{"compound": "film of HfNi2Ga on diamond (110)", "method": "ML-r²SCAN", "interface energy [J/m²]": 3.71}
{"compound": "film of VAu2 on Cd2SeTe (001)", "method": "ML-r²SCAN", "interface energy [J/m²]": 0.64}
{"compound": "Zr5Pb3 on GaP(001)", "method": "ML-r²SCAN", "interface energy [J/m²]": -0.47}
{"compound": "film of Nb2AlC on Ge (111)", "method": "ML-r²SCAN", "interface energy [J/m²]": 0.37}
{"compound": "film of PtAl2 on ZnO (10-10)", "method": "ML-r²SCAN", "interface energy [J/m²]": -1.82}
{"compound": "film of Ca5Ge3 on Si (111), with Be segregation", "method": "ML-r²SCAN", "interface energy [J/m²]": 0.39}
{"compound": "film of OsO2 on Si (110)", "method": "ML-r²SCAN", "interface energy [J/m²]": -5.15}
{"compound": "film of Hf4CuSi4 on GaN (0001)", "method": "ML-r²SCAN", "interface energy [J/m²]": 0.11}
{"compound": "film of ZrNi2Si2 on In2AsP (110)", "method": "ML-r²SCAN", "interface energy [J/m²]": 0.98}
{"compound": "film of AuSn on AlP (110)", "method": "ML-r²SCAN", "interface energy [J/m²]": 0.87}
{"compound": "film of YIn3 on InGaAs2 (110)", "method": "ML-r²SCAN", "interface energy [J/m²]": 0.27}
{"compound": "film of YC2 on AlGaN2 (000-1)", "method": "ML-r²SCAN", "interface energy [J/m²]": 0.82}
{"compound": "film of TiGe2 on AlGaN2 (10-10)", "method": "ML-r²SCAN", "interface energy [J/m²]": 0.99}
{"compound": "film of Ni4B3 on InAlP2 (001)", "method": "ML-r²SCAN", "interface energy [J/m²]": 1.11}
{"compound": "V2H on ZnTe(001)", "method": "ML-r²SCAN", "interface energy [J/m²]": 1.11}
{"compound": "NbGe2 on AlN(10-10)", "method": "ML-r²SCAN", "interface energy [J/m²]": 2.41}
{"compound": "film of VB2 on GaN (0001)", "method": "ML-r²SCAN", "interface energy [J/m²]": 1.79}
{"compound": "film of Ti3AlC2 on GaAs (001)", "method": "ML-r²SCAN", "interface energy [J/m²]": -0.79}
{"compound": "Cu3Se2 on SiGe(001)", "method": "ML-r²SCAN", "interface energy [J/m²]": 0.36}
{"compound": "film of ZrGe2 on AlGaAs2 (001)", "method": "ML-r²SCAN", "interface energy [J/m²]": 0.17}
{"compound": "NbGe2 on BAs(110)", "method": "ML-r²SCAN", "interface energy [J/m²]": 1.46}
{"compound": "film of LaSe on ZnS (110)", "method": "ML-r²SCAN", "interface energy [J/m²]": -0.46}
{"compound": "film of ZrPt3 on InAlAs2 (110)", "method": "ML-r²SCAN", "interface energy [J/m²]": 0.80}
{"compound": "LaC2 on Ga2AsP(001)", "method": "ML-r²SCAN", "interface energy [J/m²]": -0.42}
{"compound": "MgCu2 on InGaAs2(001)", "method": "ML-r²SCAN", "interface energy [J/m²]": 0.42}
{"compound": "film of Er5Si3 on Ge (111)", "method": "ML-r²SCAN", "interface energy [J/m²]": -0.34}
{"compound": "film of Pt3In on N-terminated diamond (110)", "method": "ML-r²SCAN", "interface energy [J/m²]": 5.07}
{"compound": "Mo3S4 on GaP(001)", "method": "ML-r²SCAN", "interface energy [J/m²]": 0.81}
{"compound": "HfRh on H-terminated diamond(110)", "method": "ML-r²SCAN", "interface energy [J/m²]": 0.65}
{"compound": "ScGa2 on GaP(001)", "method": "ML-r²SCAN", "interface energy [J/m²]": 0.42}
{"compound": "film of Ti5Ge3 on Si (001), with Pd segregation", "method": "ML-r²SCAN", "interface energy [J/m²]": 0.39}
{"compound": "WC on BeTe(001)", "method": "ML-r²SCAN", "interface energy [J/m²]": 2.83}